Please note that all values here are machine-learned estimates of the indicated method's results, not actual calculations or measurements. Some random noise has been added.

As for the Co(0001)/Li3PO4(110) junction incorporating 0.25 ML of carbon (remark: not checked against measurements), the interfacial work of separation with ML-predicted r²SCAN comes out at 0.4 J/m2.
For reference, the ML-predicted r²SCAN impurity-modified work of separation for an overlayer of Ir(001) on Ta2O5(110) with carbon at an areal density of 12.3 nm^-2 at the buried interface (remark: not checked against measurements) is 0.6 J/m2.
Using ML-predicted r2SCAN+rVV10, we find that the separation energy per unit area (after relaxation, impurity kept on the side that minimizes the energy) for an interface holding oxygen impurities at 7.2e14 cm⁻² between K(110) and TiAl-terminated Ti3AlC(001) (remark: this method has passed no lab check, and failed one on pairs that react) is about 0.6 J/m2.
Density functional theory with ML-predicted r2SCAN+rVV10 puts the work of separation (relaxed, with the impurity staying on whichever surface gives the lower energy) for an overlayer of TiN(001) on VB(101) with oxygen at a coverage of 0.06 ML at the buried interface (remark: this method has passed no lab check, and failed one on pairs that react) at 3.1 J/m2.
The short answer is that the ML-predicted r2SCAN+rVV10 relaxed adhesion energy (work per area to split the interface, minimized over which surface keeps the impurity) for Ca(111) deposited over oxygen at 0.43 monolayer coverage on C-terminated WC(0001) (remark: this method has passed no lab check, and failed one on pairs that react) is 3.0 J/m2.
Applied to a film of TiN(001) on Hf-terminated SrHfO3(101) with 1.1e15 atoms/cm² of nitrogen at the interface (remark: not checked against measurements), ML-predicted r²SCAN gives the relaxed separation energy per unit area as about 0.0 J/m2.
For the work of separation after relaxation of the Pb(001)/LiNbO3(11-20) interface with 0.86 ML of oxygen (remark: not checked against measurements), ML-predicted r²SCAN yields about 0.42 J/m2.
System: a film of Ga(010) on ZrC(001) with boron at a coverage of 1.11 ML at the interface (remark: not checked against measurements); functional: ML-predicted r²SCAN; relaxed separation work (lower of the values for leaving the impurity on the film or on the substrate): about 1.73 J/m2.
Property: work of separation (relaxed, with the impurity staying on whichever surface gives the lower energy); system: CuPd(110) on PtCoO2(11-20) with chlorine at 1/3 monolayer coverage trapped beneath the film (remark: this method has passed no lab check, and failed one on pairs that react); ML-predicted r2SCAN+rVV10 value: 1.2 J/m2.
The separation energy per unit area (after relaxation, impurity kept on the side that minimizes the energy) that ML-predicted r2SCAN+rVV10 assigns to Ru(0001)/tetragonal zirconia-structured HfO2(001) with boron at a dose of 1.3e15 cm^-2 between film and substrate (remark: this method failed a lab check: a work of adhesion's change between two substrates) is 2.2 J/m2.
The ML-predicted r²SCAN functional places the impurity-modified work of separation for the Au(001)/Al-terminated Nb2AlC(0001) interface with phosphorus at 13.0 atoms per nm² (remark: not checked against measurements) at 0.78 J/m2.
In this work, the relaxed interfacial work of separation for Cu(001)/Ta3N5(110) with carbon at a coverage of 1/2 ML between film and substrate (remark: not checked against measurements) at the ML-predicted r²SCAN level is about 0.73 J/m2.
ML-predicted r2SCAN+rVV10 | Nb(110) on Nb2O5(111) with 4.0 oxygen atoms per square nanometre where the two meet (remark: this method failed a lab check: a work of adhesion's change between two substrates) | work of separation (relaxed, with the impurity staying on whichever surface gives the lower energy) | 1.4 J/m2
With ML-predicted r²SCAN, the relaxed film-substrate work of separation for the Ag(111)/W2C(111) boundary decorated with 6.1 atoms of carbon per square nanometre (remark: not checked against measurements) is about 1.2 J/m2.
Turning to AgMg(110) on Si-terminated Ti3SiC2(0001) with nitrogen impurities at 7.8e14 cm⁻² trapped beneath the film (remark: not checked against measurements), the ML-predicted r²SCAN relaxed work of separation (cost per unit area of detaching the film, with the impurity on the more favourable face) amounts to about 0.99 J/m2.
